# Output of a DFT surrogate for known or invented materials

## Hg3Nb2O8 (space group P-1, no. 2)
ML-DFT (r2SCAN) results
bulk elastic modulus: 67 GPa

## Ni3Co3Te8 (space group R-3m, no. 166)
ML-DFT-PBEsol results
formation enthalpy: -0.23 eV per atom